Learned estimates of DFT results for real and hypothetical materials (not calculations)

compound; theory; remark; result
ErAu in contact with CdTe(001); ML-r2SCAN with HSE06 band edges; "this method failed a lab check; 4f levels left out"; electron barrier 0.10 eV
NaNbO₃/CaSnSe₃ interface on LaScO₃(001); an ML model of a dielectric-dependent hybrid with spin–orbit coupling; this method failed a lab check; electron barrier from the first layer into the second 0.16 eV